| compound | space group | case | theory | remark | result |
|---|---|---|---|---|---|
| Cu7PS6 | P213 | Sb on P's site | ML-r2SCAN with HSE06 band edges | further charges may be stable | transition level above valence band (+1/0) 0.43 eV |
| amorphous N2O5 on InAs | - | - | ML-r2SCAN with hybrid band edges | a learned potential made the glass; this method failed a lab check | electron barrier 3.70 eV |
| Ga5AgTi4 | #123 | (001) surface | ML-r2SCAN | - | surface energy 1.16 J/m² |
| Ba4GdPO8 | Cmmm | - | ML-r2SCAN | - | mean electron effective mass 0.77 electron masses |
| Al0.73La0.27O0.863N0.425 glass | - | - | ML-r2SCAN+rVV10 | a learned potential made the glass | density 4.27 g/cm³ |
| 2L-GeP2Se6 | - | - | ML-r2SCAN+rVV10 | this method failed a lab check | work of separation 0.270 J/m² |
| Ba2InSbO6 | Fm-3m | W on Sb's site | ML-HSE06 | further charges may be stable | transition level above valence band (+1/0) 2.65 eV |
| Mg2OTe | #122 | - | ML-r2SCAN | - | bulk modulus 61 GPa |
| Ca3MoN4 | Pnma | - | ML-r2SCAN | - | electronic permittivity 5.19 |
| Ba5K2F12 | #1 | - | ML-HSE06 | - | predicted band gap 7.84 eV |
| C10H14Cu2N4O8 | #2 | - | ML-r2SCAN+rVV10 | - | hole mass 12.7 m_e |
| trigonal NiTe2(0001) on a GaSe(0001) (P63/mmc) substrate | - | - | ML-r2SCAN+rVV10 with HSE06 band edges | this method failed a lab check | electron barrier 0.92 eV |
| ThNaCsF6 | #147 | - | ML-r2SCAN | - | electronic permittivity by r2SCAN 2.21 |
| AlGaMgGeSb4 | #4 | (100) surface | ML-r2SCAN | - | surface energy 0.53 J/m² |
| rhombohedral Y2C(0001)/orthorhombic Ta3N5(001) | - | - | ML-r2SCAN+rVV10 | this method failed a lab check | work of separation 3.18 J/m² |
| ZrNi2Ga–O-terminated diamond(001) interface | - | - | ML-r2SCAN with HSE06 band edges | this method failed a lab check | electron barrier 3.33 eV |
| cubic ScPd3(100)/hexagonal V2AlC(0001) | - | - | ML-r2SCAN+rVV10 | this method failed a lab check | work of separation 4.78 J/m² |
| Cu5DyO4 | #15 | - | ML-r2SCAN | 4f levels left out | predicted band gap 1.08 eV |
| AlPtZn4Ta2 | #47 | (021) surface | ML-r2SCAN | - | surface energy 1.96 J/m² |
| MgSc | #59 | (011) surface | ML-r2SCAN | - | work function 3.43 eV |
| Si0.57Ta0.4Y0.03O1.994N0.127 glass | - | - | ML-r2SCAN | a learned potential made the glass | formation energy -2.81 eV/atom |
| Sc8WC | #31 | - | ML-r2SCAN, quasi-harmonic to first order | - | mean linear thermal expansion at 300 K by r2SCAN 8.7 10⁻⁶/K |
| hafnium carbodiimide | #70 | - | ML-r2SCAN+rVV10 | - | mean electron effective mass 1.05 electron masses |
| Sc2Pt–Ge(111) interface | - | - | ML-r2SCAN with HSE06 band edges | this method failed a lab check | electron barrier 0.33 eV |
| V3WO20P4 | #189 | neutral W vacancy (Vac_W), W-rich | ML-r2SCAN+U | - | formation energy 12.11 eV |
| RhCu3 | #165 | (11-26) surface | an ML model of the study of adsorption in HSE06+D4 (starting from r2SCAN+rVV10's structures) | - | adsorption energy of O by HSE06+D4 0.54 eV |
| Nb2Ba6O11 | #176 | - | ML-HSE06 | - | static dielectric constant 19.5 |
| FeBiTeWO9 | #2 | - | ML-r2SCAN | - | predicted band gap 1.81 eV |
| ZrInSe | #6 | neutral Se vacancy (VSe), Se-rich | ML-r2SCAN+rVV10 | - | formation energy 3.74 eV |
| magnesium boronitride | #123 | Ga incorporated on the B sublattice (GaB) | an ML model of the study of a defect (r2SCAN, against HSE06's band edges, with one trapped carrier's self-interaction removed) | further charges may be stable | defect's formation energy in mid-gap, under the growth that favours it 2.02 eV |
| MgTa3C2 | #63 | - | ML-r2SCAN, quasi-harmonic to first order | - | mean linear thermal expansion at 300 K by r2SCAN 5.6 10⁻⁶/K |
| TiNi2In5 | I4/mmm | - | ML-r2SCAN | - | bulk modulus 97 GPa |